ML estimates.

[ML-r2SCAN meta-GGA] SiSrON glass (30.6 at.% Si, 5.8 at.% Sr, 56.6 at.% O and 7 at.% N) (remark: a learned potential made the glass): energy of formation = -2.74 eV per atom
[ML-r2SCAN meta-GGA] K₂Fe₂TiO₆(310) surface (C222₁): surface energy σ = 0.73 J m⁻²
[ML-r2SCAN+rVV10 with HSE06 band edges] LiGa (100)/MgTe (112̄0) (remark: this method failed a lab check): electron barrier height = 1.19 eV
[ML-r2SCAN meta-GGA] SrPdZrS₃(112̄) surface (P2₁/m): surface energy σ = 0.56 J m⁻²
[ML-r2SCAN meta-GGA] FePd₄ (I4/m): bulk resistivity at room temperature = 9.0 uOhm cm
[ML-r2SCAN meta-GGA] a-ZrO₂–Sn₃Ta interface, with 4.5 interfacial O atoms per nm² (remark: a learned potential made the glass; this method failed a lab check): Φm,eff = 4.33 eV
[ML-r2SCAN+rVV10] zirconium barium niobium tungsten oxide glass (Zr₀.₃₅Ba₀.₂₉Nb₀.₂₂W₀.₁₄O₁.₉₆) (remark: a learned potential made the glass): formation energy E_f = -3.20 eV per atom
[ML-r2SCAN+rVV10 with HSE06 band edges] BaTe₃ (101)/trigonal SiO₂ (101̄0) heterojunction: valence band offset ΔEv (positive if lower in SiO₂) = 3.73 eV
[ML-r2SCAN+rVV10 with HSE06 band edges] InP (110)/AlAs (110) heterojunction: valence band offset ΔEv (positive if lower in AlAs) = 0.06 eV
[ML-r2SCAN meta-GGA] La (P63/mmc), dilute Sr solute: solution energy relative to the elemental solute = 0.42 eV
[ML-r2SCAN meta-GGA] Sr₂MgS₃(001) surface (Pnma): ionisation energy = 5.02 eV
[ML-r2SCAN meta-GGA] amorphous SiO₂/HfO₂ with a mixed-oxide dipole layer (75% Eu, 25% Be) (remark: a learned potential made the glass; this method failed a lab check; the HfO2 is largely crystalline): threshold voltage shift = -0.345 V
[ML-r2SCAN+rVV10] Mg₁₁SnAs₈(101̄3) surface (P3̄m1): ionisation energy = 4.18 eV
[ML-r2SCAN meta-GGA] gadolinium niobate(111) surface (P2/c): surface energy σ = 0.99 J m⁻²
[ML-HSE06 hybrid DFT] RbSrI3 (C2/m): predicted energy band gap = 4.92 eV
[ML-r2SCAN with hybrid band edges] a-Ho₀.₉Al₀.₁O₁.₅/Si interface (remark: a learned potential made the glass; this method failed a lab check; 4f levels left out): conduction band offset ΔEc (positive if lower in Si) = 1.65 eV